Surrogate-model predictions

* ruthenium dioxide (101) grown on silver metagermanate (010): ML-estimated r²SCAN+rVV10 (remark: this method failed a lab check: work of separation) work per unit area to separate the interface into two free surfaces 1.7 J/m²
* CoPt (101) grown on mercury polonide (110): ML-estimated r²SCAN+rVV10 work per unit area to separate the interface into two free surfaces 2.08 J/m²
* Rb2PtC2 (10-10) grown on Bi2GeTe4 (0001): ML-estimated r²SCAN+rVV10 work per unit area to separate the interface into two free surfaces 0.35 J/m²
* tetragonal germanium dioxide (110) grown on MgPSe3 (0001): ML-estimated r²SCAN+rVV10 work per unit area to separate the interface into two free surfaces 0.3 J/m²
* TiRu (110) grown on Ag2BaSnS4 (100): ML-estimated r²SCAN+rVV10 (remark: this method failed a lab check: work of separation) work per unit area to separate the interface into two free surfaces 2.29 J/m²
* CuAl (11-2) grown on Nb3Se4 (10-10): ML-estimated r²SCAN+rVV10 work per unit area to separate the interface into two free surfaces 1.74 J/m²
* rhenium (10-11) grown on RbHoS2 (10-11): ML-estimated r²SCAN+rVV10 (remark: this method failed a lab check: work of separation) work per unit area to separate the interface into two free surfaces 1.48 J/m²
* dysprosium dihydride (111) grown on tantalum diboride (0001): ML-estimated r²SCAN+rVV10 work per unit area to separate the interface into two free surfaces 3.36 J/m²
* Pb2OClF (001) grown on germanium (110): ML-estimated r²SCAN+rVV10 work per unit area to separate the interface into two free surfaces 0.8 J/m²
* magnesium silicon arsenide (101) grown on AgIn5Se8 (001): ML-estimated r²SCAN+rVV10 work per unit area to separate the interface into two free surfaces 0.73 J/m²
* niobium diboride (10-11) grown on cubic zinc sulfide (110): ML-estimated r²SCAN+rVV10 (remark: this method failed a lab check: work of separation) work per unit area to separate the interface into two free surfaces 0.93 J/m²
* zirconium monogermanide (001) grown on sodium oxide (110): ML-estimated r²SCAN+rVV10 (remark: this method failed a lab check: work of separation) work per unit area to separate the interface into two free surfaces 1.76 J/m²
* Mg(0001) on CaMoO4(001) (scheelite structure): ML-estimated r²SCAN+rVV10 (remark: this method failed a lab check: a work of adhesion's change between two substrates) reversible work per unit area to separate the interface into two free surfaces 0.75 J/m²
* P-6m2 WN(0001) on P4/mbm Hf3Ge2(100): ML-estimated r²SCAN+rVV10 work per unit area to separate the interface into two free surfaces 4.56 J/m²
* NbIr (101) grown on zinc monoarsenide (010): ML-estimated r²SCAN+rVV10 (remark: this method failed a lab check: work of separation) work per unit area to separate the interface into two free surfaces 2.68 J/m²
* InGaSb2 (112) [zincblende (110)] grown on barium indate (100): ML-estimated r²SCAN+rVV10 work per unit area to separate the interface into two free surfaces 1.95 J/m²